Calculated results with some random noise added

At the approximate HSE06 level, the carbon vacancy beside phosphorus in place of one silicon atom in 3C-SiC shows a charge-conserving binding energy for P_Si(+1) + v_C(+2) → P_Si–v_C(+3) of -0.91 eV.
At the approximate HSE06 level, a complex of Ga in place of one Si atom and a vacant Si site in diamond cubic Si shows a binding energy (positive if they attract) (Fermi level at mid-gap) of 1.01 eV.